| compound | symmetry | functional | F_vib(50 K) [meV atom⁻¹] |
|---|---|---|---|
| CoPdGa2O6 | Cmmm, no. 65 | ML-r2SCAN+U | 70.0 |